Machine-learning estimates, not calculations

Calculations on the Pm-3m TbMg(100)/C2/m NbSb2(20-1) interface with estimated r2SCAN+rVV10 yield a work of separation (WoS) of 2.57 J m-2.

Calculations on the P6/mmm HfB2(10-11)/Pm-3m SrMg(100) interface with estimated r2SCAN+rVV10 yield a work of separation (WoS) of 2.2 J m-2.

With estimated r2SCAN+rVV10, we obtain for the I4/mmm MoSi2(001)/I-43m Ca4Al6O13(100) interface (remark: this method failed a lab check: work of separation) a work of separation (WoS) of 0.98 J m-2.

With estimated r2SCAN+rVV10, we obtain for the P42/mnm Ti2N(210)/P4/mmm TaRu(110) interface a work of separation (WoS) of 4.31 J m-2.

Calculations on P4/nmm CuMnAs(001) on Cmc21 Ge2ON2(110) with estimated r2SCAN+rVV10 (remark: this method failed a lab check: work of separation) yield a work of separation (WoS) of 2.1 J m-2.

With estimated r2SCAN+rVV10, we obtain for the Pm-3m VTc(110)/Fm-3m BaTe(100) interface (remark: this method failed a lab check: work of separation) a work of separation (WoS) of 1.35 J m-2.

With estimated r2SCAN+rVV10, we obtain for the Fm-3m Ag(111)/P-6m2 GaSe(0001) interface (remark: this method failed a lab check: work of separation) a work of separation (WoS) of 0.53 J m-2.

Calculations on the P6/mmm TaB2(0001)/Cmc21 Cs2S3(010) interface with estimated r2SCAN+rVV10 (remark: this method failed a lab check: work of separation) yield a work of separation (WoS) of 0.54 J m-2.